amorphous Ta74Nb26 by ML-DFT-r2SCAN (remark: a learned potential made the glass; the modulus is about 15% above a fully relaxed glass's) -> Young's modulus 124 GPa
amorphous Si–B–O–N (30.8 at.% Si, 6.8 at.% B, 43.7 at.% O and 18.7 at.% N) by ML-r²SCAN+rVV10 (remark: a learned potential made the glass) -> Young's modulus 100 GPa
amorphous Sn54Al29Ge17 oxide by ML-r²SCAN+rVV10 (remark: a learned potential made the glass) -> Young's modulus 130 GPa
amorphous GeSbTe (atomic ratio Ge:Sb:Te = 10:29:61) by ML-r²SCAN+rVV10 (remark: a learned potential made the glass) -> Young's modulus 21 GPa
amorphous B54Si31Li15 oxide by ML-r²SCAN+rVV10 (remark: a learned potential made the glass) -> Young's modulus 42 GPa
amorphous W–Ca–Ga–Bi–O (14.3 at.% W, 9.3 at.% Ca, 5 at.% Ga, 4.7 at.% Bi and 66.7 at.% O) by ML-r²SCAN+rVV10 (remark: a learned potential made the glass) -> Young's modulus 46 GPa
amorphous TaSiCH (atomic ratio Ta:Si:C:H = 25:9:35:31, 2.001 g/cc) by ML-r²SCAN+rVV10 (remark: a learned potential made the glass) -> Young's modulus 136 GPa
amorphous Si60Y40 oxynitride with 60% N by ML-r²SCAN+rVV10 (remark: a learned potential made the glass) -> Young's modulus 141 GPa
amorphous Hf–B–Mg–O (26.5 at.% Hf, 6 at.% B, 2.8 at.% Mg and 64.7 at.% O) by ML-r²SCAN+rVV10 (remark: a learned potential made the glass) -> Young's modulus 137 GPa
amorphous Zr89H11 at 2.149 g/cm³ by ML-r²SCAN+rVV10 (remark: a learned potential made the glass) -> Young's modulus 71 GPa
amorphous La63Zr15Hf14Ti8 oxide by ML-r²SCAN+rVV10 (remark: a learned potential made the glass) -> Young's modulus 96 GPa
amorphous SnYSe (atomic ratio Sn:Y:Se = 83:6:11) by ML-r²SCAN+rVV10 (remark: a learned potential made the glass) -> Young's modulus 45 GPa
amorphous Al–Zr–Si–O–N (23.9 at.% Al, 7.6 at.% Zr, 6.4 at.% Si, 58.3 at.% O and 3.7 at.% N) by ML-r²SCAN+rVV10 (remark: a learned potential made the glass) -> Young's modulus 137 GPa
amorphous Mg80Nb11Zn9 oxide by ML-r²SCAN+rVV10 (remark: a learned potential made the glass) -> Young's modulus 121 GPa
amorphous Si14Ge16Se70 by ML-r²SCAN+rVV10 (remark: a learned potential made the glass) -> Young's modulus 13 GPa
amorphous SiC0.386N0.368 (2.272 g/cc) by ML-r²SCAN+rVV10 (remark: a learned potential made the glass) -> Young's modulus 141 GPa
amorphous B58P42 oxide by ML-r²SCAN+rVV10 (remark: a learned potential made the glass) -> Young's modulus 46 GPa
amorphous CrWTiB (atomic ratio Cr:W:Ti:B = 25:23:6:46) by ML-DFT-r2SCAN (remark: a learned potential made the glass; the modulus is about 15% above a fully relaxed glass's) -> Young's modulus 267 GPa
amorphous In17.2Zn14.3Sn9.4O59 by ML-r²SCAN+rVV10 (remark: a learned potential made the glass) -> Young's modulus 109 GPa
amorphous Bi90Ge10 oxide by ML-r²SCAN+rVV10 (remark: a learned potential made the glass) -> Young's modulus 43 GPa
amorphous Sc–Hf–Zr–Si–O (12.8 at.% Sc, 12.8 at.% Hf, 6.7 at.% Zr, 3.2 at.% Si and 64.5 at.% O) by ML-r²SCAN+rVV10 (remark: a learned potential made the glass) -> Young's modulus 135 GPa
amorphous B32Zr50N14H4 at 2.817 g/cm³ by ML-r²SCAN+rVV10 (remark: a learned potential made the glass) -> Young's modulus 217 GPa
amorphous Zr–La–Sn–O (20.1 at.% Zr, 12 at.% La, 3.2 at.% Sn and 64.7 at.% O) by ML-r²SCAN+rVV10 (remark: a learned potential made the glass) -> Young's modulus 111 GPa
amorphous Al–B–O–N (27.8 at.% Al, 13.7 at.% B, 50.9 at.% O and 7.6 at.% N) by ML-r²SCAN+rVV10 (remark: a learned potential made the glass) -> Young's modulus 133 GPa